- HgI<sub>2</sub>(001)/SrGd<sub>2</sub>O<sub>4</sub>(001): ML-r²SCAN+rVV10 with HSE06 band edges (remark: 4f levels left out) valence offset (film less substrate) 0.2 eV
- P4/nmm SnO(001) on R-3c AlF3(01-12): ML-r²SCAN+rVV10 with HSE06 band edges valence offset (film less substrate) 7.0 eV
- F-43m BAs(110) on Fm-3m Na2Te(111): ML-r²SCAN+rVV10 with HSE06 band edges valence offset (film less substrate) -0.2 eV
- Ge(110)/Sc<sub>2</sub>O<sub>2</sub>S(0001): ML-r²SCAN+rVV10 with HSE06 band edges valence offset (film less substrate) 2.0 eV
- GeS(100)/BaWO<sub>4</sub>(001): ML-r²SCAN+rVV10 with HSE06 band edges valence offset (film less substrate) 3.2 eV
- KI(100)/BiF<sub>3</sub>(101): ML-r²SCAN+rVV10 with HSE06 band edges valence offset (film less substrate) 2.8 eV
- XeIF<sub>7</sub>(112)/Ba<sub>3</sub>SiO<sub>5</sub>(001): ML-r²SCAN+rVV10 with HSE06 band edges valence offset (film less substrate) -2.6 eV
- Ca<sub>3</sub>PN(110)/rhombohedral Ga<sub>2</sub>O<sub>3</sub>(01-12), lattice match 2: ML-r²SCAN+rVV10 with HSE06 band edges valence offset (film less substrate) 3.8 eV
- tetragonal GeO<sub>2</sub>(100)/Bi<sub>2</sub>Al<sub>4</sub>O<sub>9</sub>(010), lattice match 3: ML-r²SCAN+rVV10 with HSE06 band edges valence offset (film less substrate) -2.2 eV
- cubic LaAlO<sub>3</sub>(110)/CuGaSe<sub>2</sub>(110), lattice match 2: ML-r²SCAN+rVV10 with HSE06 band edges valence offset (film less substrate) -3.1 eV
- P21/c BaO2H2(10-1) on P-3m1 HfS2(0001): ML-r²SCAN+rVV10 with HSE06 band edges valence offset (film less substrate) 0.2 eV
- P3121 BaZnO2(10-10) on P63/mmc MoTe2(0001), fit 2: ML-r²SCAN+rVV10 with HSE06 band edges valence offset (film less substrate) -0.9 eV